At the ML-r²SCAN+rVV10 level, tetragonal Cs2TaBr5I (I4mm, tetragonal) shows an average electron effective mass of 1.75 m0. At the ML-r²SCAN+rVV10 level, W(110) on Mo-ended MoC(0001) (tungsten carbide structure) (remark: this method failed a lab check) shows a separation work of 5.83 J m-2. At the ML-r²SCAN+rVV10 level, monoclinic BaAlSbS4 (P21/m, monoclinic) shows a hole effective mass m_p* of 1.63 m0. At the ML-r2SCAN meta-GGA level, a neutral Si vacancy in LuFe2Si2 (I4/mmm) (Si-rich) shows a defect formation enthalpy ΔH_f of 3.13 eV. At the ML-r²SCAN with HSE06's shift level, amorphous Y67Ga33 oxide (remark: a learned potential made the glass; this method failed a lab check) shows a predicted optical gap E_opt from Tauc extrapolation of 4.77 eV. At the ML-r²SCAN, quasi-harmonic to first order level, rhombohedral Co6Ga (R-3m, rhombohedral) shows an α_V/3 at 300 K (r2SCAN) of 11.3 ppm/°C. At the ML-r²SCAN+rVV10 level, Ag2MgSiSeTe3 (Cm) shows a B_0 of 46.6 GPa. At the ML-r2SCAN meta-GGA level, a-Ge0.66Mg0.34O1.187N0.315 (remark: a learned potential made the glass) shows a predicted gap with tail states of 2.82 eV.